Surrogate-model predictions

ML-estimated r²SCAN+rVV10 run on I4/mcm Pt3Ge(101) on F-43m ZnS(110) (remark: this method failed a lab check: work of separation) finished: work of separation (WoS) = 1.07 J m⁻²
ML-estimated r²SCAN+rVV10 run on Heusler Co2FeSi(110)/L12 Ni3Si(110) interface finished: work of separation (WoS) = 4.82 J m⁻²
ML-estimated r²SCAN+rVV10 run on C2/c MgGeO3(110) on P42/mnm TiO2(110) finished: work of separation (WoS) = 1.08 J m⁻²
ML-estimated r²SCAN+rVV10 run on hexagonal Nb2AlC(0001)/C15 YRh2(111) interface finished: work of separation (WoS) = 3.96 J m⁻²
ML-estimated r²SCAN+rVV10 run on cubic SrTl(110)/tetragonal TaP(001) interface finished: work of separation (WoS) = 2.64 J m⁻²
ML-estimated r²SCAN+rVV10 run on tetragonal MoO2(100)/cubic SrHg(110) interface finished: work of separation (WoS) = 1.79 J m⁻²
ML-estimated r²SCAN+rVV10 run on cubic YZn(100)/fluorite-type NiSi2(110) interface finished: work of separation (WoS) = 2.99 J m⁻²
ML-estimated r²SCAN+rVV10 run on Pnma Ir2Si(001) on I4/mcm Zr2Si(101) finished: work of separation (WoS) = 4.7 J m⁻²
ML-estimated r²SCAN+rVV10 run on monoclinic Ni3Sn4(100)/hexagonal Si3N4(10-10) interface (remark: this method failed a lab check: work of separation) finished: work of separation (WoS) = 2.25 J m⁻²
ML-estimated r²SCAN+rVV10 run on Pm-3m RuAl(100) on P42/mnm MnO2(110) (remark: this method failed a lab check: work of separation) finished: work of separation (WoS) = 3.35 J m⁻²
ML-estimated r²SCAN+rVV10 run on cubic Ir(110)/kagome CoSn(10-10) interface finished: work of separation (WoS) = 4.28 J m⁻²
ML-estimated r²SCAN+rVV10 run on hexagonal Pd2Ge(10-10)/B2 HoRh(110) interface finished: work of separation (WoS) = 3.09 J m⁻²